Estimates, from a fitted model

Furthermore, Si2Os exhibits an ML-estimated characteristic Debye temperature of 480 K.

Furthermore, LaSi3Ni exhibits an ML-estimated characteristic Debye temperature of 470 K.